A fitted model's guesses (not simulated directly):

At the ML-r²SCAN+rVV10 level, DySeI (#59) shows a valence-band hole effective mass of 0.68 m0. According to ML-r2SCAN meta-GGA, TlBrF4 (#15) has a valence-band hole effective mass of 4.8 m0. At the ML-r2SCAN meta-GGA level, Cr3Cu9As3PO24 (P21) shows a valence-band hole effective mass of 12.8 m0. According to ML-r2SCAN meta-GGA, Sc7MoB24O48 (P1) has a valence-band hole effective mass of 36 m0.